Surrogate-model predictions

face-centered cubic Ag(111)/tetragonal CuBSe2(110) interface
functional: ML-predicted r2SCAN+rVV10
remark: this method failed a lab check: work of separation
work of separation: 0.62 J m-2

cubic Laves phase PrPt2(111)/hexagonal Tc(10-11) interface
functional: ML-predicted r2SCAN+rVV10
work of separation: 3.89 J m-2

tetragonal TaMoN(001)/orthorhombic HfSi2(021) interface
functional: ML-predicted r2SCAN+rVV10
work of separation: 1.57 J m-2

cubic ZrRh3(111)/delafossite PtCoO2(0001) interface
functional: ML-predicted r2SCAN+rVV10
work of separation: 6.15 J m-2

cubic PrB6(111)/hexagonal Hf2S(0001) interface
functional: ML-predicted r2SCAN+rVV10
work of separation: 3.52 J m-2

hexagonal La(0001)/D022 NbGa3(101) interface
functional: ML-predicted r2SCAN+rVV10
work of separation: 3 J m-2

cubic LaTe(100)/α2-Ti3Al(10-10) interface
functional: ML-predicted r2SCAN+rVV10
work of separation: 2.16 J m-2

6H SiC(0001)A/perovskite SrBiO3(011) interface
functional: ML-predicted r2SCAN+rVV10
work of separation: 4.55 J m-2

P-4m2 HgCdTe2(001) [zincblende (100)] on P43212 Y2Ge2O7(001)
functional: ML-predicted r2SCAN+rVV10
work of separation: 0.6 J m-2

orthorhombic Nb2B3(010)/cubic YPt3(100) interface
functional: ML-predicted r2SCAN+rVV10
work of separation: 4.96 J m-2

CuZn(110) on TeO2(101) (paratellurite structure)
functional: ML-predicted r2SCAN+rVV10
remark: this method failed a lab check: a work of adhesion's change between two substrates
work of separation: 0.72 J m-2

antifluorite Rh2P(111)/orthorhombic Nb2B3(010) interface
functional: ML-predicted r2SCAN+rVV10
work of separation: 3.96 J m-2